Estimates for ideal, clean interfaces

Calculations on Ce(001) on an YB₆(111) substrate with surrogate r2SCAN+rVV10 (remark: this method has passed no lab check, and failed one on pairs that react) yield a separation work of 2.36 J/m^2.

With surrogate r2SCAN+rVV10, we obtain for P6422 TaSi2(0001) on P63/mmc SrIn2P2(0001) (remark: this method failed a lab check: work of separation) an ideal work of separation (W_sep) of 2.13 J/m^2.

With surrogate r2SCAN+rVV10, we obtain for Ta₂N(0001) on a LaFeO₃(110) substrate (remark: this method failed a lab check: work of separation) an ideal work of separation (W_sep) of 2.74 J/m^2.

Calculations on Pt(100) on a Sr₃Sn₂O₇(100) substrate with surrogate r2SCAN+rVV10 (remark: this method failed a lab check: work of separation) yield an ideal work of separation (W_sep) of 1.25 J/m^2.